Approximate values from a learned model for real and hypothetical materials

Q: What does ML-DFT-r2SCAN give for a neutral Bi vacancy in SbBi2 [P21/c] (Bi-rich)?
A: The formation enthalpy is 0.99 eV.

Q: What does ML-DFT-r2SCAN give for a neutral vacancy on the O sublattice in monoclinic Ac4AgO7 [C2/m] (O-rich conditions)?
A: The formation enthalpy is 1.84 eV.

Task: estimate the ML-r2SCAN+U result for a neutral vacancy on the O sublattice in monoclinic LiHf4V6CrO25 [C2/c] (O-rich conditions).
Answer: formation enthalpy 4.39 eV

Task: estimate the ML-DFT-r2SCAN result for a neutral vacancy on the vanadium sublattice in monoclinic TiNb3V6 [P21/m] (V-rich conditions).
Answer: formation enthalpy 2.16 eV

Q: What does ML-r2SCAN+rVV10 give for a neutral vacancy on the Zn sublattice in cubic Mg12Zn3Bi7Sb3 [Ia-3] (Zn-rich conditions)?
A: The formation enthalpy is 0.69 eV.

Q: What does ML-r2SCAN+U give for a neutral Gd vacancy in GdGaO3 [R3c] (Gd-rich)?
A: The formation enthalpy is 13.55 eV.

Q: What does ML-DFT-r2SCAN give for a neutral vacancy on the Te sublattice in trigonal TePtP8 [P-31c] (Te-rich conditions)?
A: The formation enthalpy is 1.01 eV.

Task: estimate the ML-r2SCAN+U result for a neutral vacancy on the O sublattice in orthorhombic SrFeSi2O6 [Pbca] (O-rich conditions).
Answer: formation enthalpy 5.79 eV

Q: What does ML-r2SCAN+rVV10 give for a neutral vacancy on the Se sublattice in tetragonal Nb2Pd5Se18 [I41/a] (Se-rich conditions)?
A: The formation enthalpy is 0.85 eV.

Task: estimate the ML-DFT-r2SCAN result for a neutral vacancy on the Ga sublattice in hexagonal ZrPtGa [P-62c] (Ga-rich conditions).
Answer: formation enthalpy 2.47 eV

Task: estimate the ML-DFT-r2SCAN result for a neutral Ta vacancy in HfTa2B4 [Immm] (Ta-rich).
Answer: formation enthalpy 4.00 eV

Task: estimate the ML-r2SCAN+rVV10 result for a neutral vacancy on the Te sublattice in orthorhombic Bi2Mg10Te7 [Imm2] (Te-rich conditions).
Answer: formation enthalpy 3.83 eV

Q: What does ML-DFT-r2SCAN give for a neutral vacancy on the Ga sublattice in tetragonal ZrGaSn3Pt2 [I4/mmm] (Ga-rich conditions)?
A: The formation enthalpy is 0.77 eV.

Task: estimate the ML-DFT-r2SCAN result for a neutral vacancy on the O sublattice in monoclinic ScSiP3IrO12 [P2] (O-rich conditions).
Answer: formation enthalpy 3.84 eV

Q: What does ML-DFT-r2SCAN give for a neutral Pt vacancy in CaLaPtGe2 [C2/m] (Pt-rich)?
A: The formation enthalpy is 2.37 eV.

Q: What does ML-r2SCAN+rVV10 give for a neutral vacancy on the Se sublattice in rhombohedral BeInPSe [R3m] (Se-rich conditions)?
A: The formation enthalpy is 2.97 eV.